Estimates, from a fitted model

Columns: ML-estimated refractive index; ML-estimated Debye temperature [K]
Zn0.0296Mn0.7104Fe0.18Ca0.08Al1.99O4 (Fd-3m) | 1.81 713
SnH8N2F6 | 1.44 330
SrF2(H2O)2 (C2/c) | 1.48 371
CoPH8Br6N3 | 1.82 192
Ti3SiO8 | 2.27 650
K3MnPCO7 | 1.56 371
Sr3La2(GeO4)3 | 1.85 414
(NH4)2PdBr4 | 1.88 189
Ca0.31Sr0.38Ag0.0155Ba0.2945F2 | 1.42 359
LiHoO2 | 1.83 423
LiSi2BS6 | 2.19 333
In0.95Sc0.05BO3 | 1.84 544
Ta2Ca4O9 | 1.95 463
SrYHoO4 | 1.94 429
SrMnB2O5 | 1.71 453
Li2CdH4Cl4O2 | 1.61 250